Pd6Sb2Se [P-62m] | ML-r2SCAN | compressional wave velocity: 3.9 km s⁻¹
AgTi6Mg6 [P6/mmm] | ML-r2SCAN | atomisation energy per atom including spin-orbit effects: 3.1 eV atom⁻¹
orthorhombic Pr2Si2S7 [Amm2] | ML-r2SCAN | highest zone-centre LO frequency: 606 1/cm
monoclinic SrLaMnTaO6 [Pc] | ML-r²SCAN+U and HSE06 | electronic contribution to the polarizability: 16 Å³ per formula unit
hexagonal AuIn8Sb2 [P6mm] | ML-r2SCAN | atomisation energy per atom including spin-orbit effects: 2.4 eV atom⁻¹
PdCu [Pnma] | ML-r2SCAN | cohesive energy: 4.1 eV atom⁻¹
cubic NaEuF3 [Pm-3m] | ML-r2SCAN | Im(ε) at 633 nm: 0
monoclinic RbAgHfTe3 [P2_1/m] | ML-r²SCAN+rVV10 | mh* (DOS): 1.0 m_e
triclinic Ca3AlZr2Si3O14F [P-1] | ML-r2SCAN | spacing of the two lowest CBs: 0.1 eV
monoclinic Ca2V2O7 [P2_1] | ML-r2SCAN | lattice vibrational free energy at 298 K: 44 meV per atom
Sr3NiRuSbO9 [P-3m1] | ML-r²SCAN+U | universal anisotropy index A^U: 0.15
tetragonal Ba7Sr2Li2H12Cl8 [I-4] | ML-r2SCAN | linear birefringence: 0.01
BaVSe3 [P63/mmc], neutral Ba vacancy, Ba-rich | ML-r²SCAN+rVV10 | formation energy before relaxation: 6 eV
trigonal Ca9ZrGa12Cu12Au6 [P-3m1] | ML-r2SCAN | unscreened free-carrier plasma energy ħω_p: 4.1 eV
monoclinic YAl3N4 [Cm], Mg_Y | ML-HSE06 (remark: further charges may be stable) | (0/1−) acceptor level below the conduction band: 2.5 eV
triclinic La4Ti5Te3O24 [P1] | ML-r2SCAN | energy offset between the first and second valence bands: 0.52 eV
Ca2AlRuO6 [Fm-3m], at 300 K | ML-r2SCAN | isochoric volumetric heat capacity: 2.9 MJ/(m³ K)
triclinic LiAcMo2O8 [P-1] | ML-r²SCAN shifted to the HSE06 gap | birefringence at 589 nm: 0.07
rhombohedral FeGaAl2O6 [R3] | ML-r²SCAN+U | μ_0M_s: 0.01 T
monoclinic Y3Au3Sn8 [C2/m] | ML-r2SCAN | perceptual lightness L*: 83
SrCaTiO4 [P21/m], (010) surface, from the bulk band edges | ML-HSE06 | electron affinity (EA): 1.9 eV
tetragonal CaScAgAu [P4mm] | ML-r2SCAN | elastic stiffness constant C12: 53 GPa
tetragonal Sc2Ga3 [I4/mmm] | ML-r2SCAN | density: 5.4 g/cc
triclinic CeAgSe [P1] | ML-r2SCAN | formation enthalpy with spin-orbit coupling: -1.2 eV atom⁻¹